The numbers that follow are not calculations or measurements: all are machine-learned estimates of what the specified method would give. Some random noise has been added.

At the surrogate HSE06 level, the pair binding strength (energy by which the neutral pair lies below its separate neutral constituents) for an extra Fe atom between lattice sites paired with a single Nb atom replacing Ge at nearest-neighbour distance in germanium is about 1.39 eV.
Surrogate HSE06 predicts the defect binding energy (pair and separate parts all uncharged, positive means bound) for the Al interstitial taken up by a vacant Sb site in GaSb to be about 3.49 eV.
For substitutional Mn on the W site paired with Sc at a site normally held by W at nearest-neighbour distance in monolayer WS2 (remark: all defects neutral), the pair binding energy at the surrogate HSE06 level of theory is 1.01 eV.
Method: surrogate r2SCAN; property: segregation energy (minimum dopant energy over interface sites minus its energy within the semiconductor); structure: an interstitial Mo atom at the boundary between Si(001) and a film of TiPt3 (remark: an idealized interface); value: -1.5 eV.
In surrogate r2SCAN+rVV10, the work of separation (relaxed, with the impurity staying on whichever surface gives the lower energy) associated with an interface holding 1/2 ML of S between Pt(111) and baddeleyite-type HfO2(001) (remark: this method failed a lab check: a work of adhesion's change between two substrates) is 0.5 J/m².
The surrogate HSE06 data give the binding energy (separated minus paired, all defects neutral) for the first-neighbour pair formed by the B adatom and Au at a site normally held by W in monolayer WSe2 as about 2.6 eV.
For substitutional Bi on the Si site at the Si(001) face beneath a layer of Lu5Si3 (remark: an idealized interface), the surrogate r2SCAN segregation energy is -1.74 eV.
Applied to the Sn(100)/PtSi(111) (MnP structure) interface with O at an areal density of 9.8 nm^-2 (remark: this method has passed no lab check, and failed one on pairs that react), surrogate r2SCAN+rVV10 gives the relaxed separation work as 0.7 J/m².
The dopant segregation energy (best interface site relative to the semiconductor interior, negative if the interface is preferred) that surrogate r2SCAN assigns to the NbAl3/Si(111) heterointerface hosting P occupying one Si site (remark: an idealized interface) is -1.46 eV.
Our surrogate HSE06 estimate of the defect-pair binding energy for the nearest-neighbour configuration of the Fe_Ga substitutional defect and substitutional N on the As site in GaAs (remark: all defects neutral) is 0.1 eV.
For W(110) bonded to andalusite-type Al2SiO5(001) with 8.2 atoms of O per square nanometre in between (remark: this method failed a lab check: a work of adhesion's change between two substrates), the relaxed work of separation (cost per unit area of detaching the film, with the impurity on the more favourable face) at the surrogate r2SCAN+rVV10 level of theory is 1.31 J/m².
